Estimated by a model fitted to DFT

ML-predicted HSE06 gives the As–Li complex (As_Si–Li_i) in diamond cubic silicon [Fd-3m, No. 227] a pairing energy for E_F at the CBM (energy cost of separating the pair) of 0.04 eV. ML-estimated HSE06 gives P on Hf's site next to Y on Hf's site in HfSiO4 [I41/amd] a pairing energy for P_Hf[1-] + Y_Hf[1-] -> (P_Hf–Y_Hf)[2-] (energy cost of separating the pair) of -0.06 eV. estimated HSE06 gives Lu on Si's site next to interstitial F in α-quartz SiO2 [P3221] a pairing energy for Lu_Si[1-] + F_i[0] -> (Lu_Si–F_i)[1-] (energy cost of separating the pair) of 1.24 eV. estimated HSE06 predicts that C on Ga's site next to a vacancy of Ga in beta-Ga2O3 [C2/m] has a pairing energy for C_Ga[1+] + Va_Ga[1-] -> (C_Ga–Va_Ga)[0] (energy cost of separating the pair) of 1.33 eV. ML-estimated HSE06 gives the Al–Fe complex (Al_La–Fe_i) in hexagonal lanthana [P-3m1, No. 164] a pairing energy for Al_La[0] + Fe_i[1+] -> (Al_La–Fe_i)[1+] (energy cost of separating the pair) of 0.63 eV. ML-predicted HSE06 gives the Ba–Sc complex (Ba_Zn–Sc_Ga) in IGZO (InGaZnO4) [P2/m, No. 10] (chemically ordered alloy) (remark: shallow levels aren't counted) a (2+/1+) charge transition level above the VBM of 0.15 eV. estimated HSE06 gives Cl on C's site next to Si on C's site in C [Fd-3m] (remark: shallow levels aren't counted) a (1-/2-) charge transition level above the VBM of 4.98 eV. surrogate r2SCAN predicts that diffusion of interstitial Mo in wurtzite beryllia [P63mc, No. 186] (singly positive) has a migration barrier of 1.86 eV. ML-predicted HSE06 predicts that Ta migration by the interstitial mechanism in Al2O3 [C2/m] (θ-phase, charge +2) has a migration barrier of 1.44 eV. surrogate r2SCAN predicts that Hf migration by the vacancy mechanism in GaSb [F-43m] (zinc-blende, on Ga's site, paired with a vacancy of Ga, charge 0) has a migration barrier of 1.82 eV. surrogate r2SCAN predicts that Sn migration by the interstitial mechanism in WS2 [P63/mmc] (bulk 2H, charge +1) has a migration barrier of 1.19 eV. estimated HSE06 gives the Mg–Li complex (Mg_Al–Li_i) in w-aluminum nitride a pairing energy for neutral defects (energy cost of separating the pair) of 5.73 eV.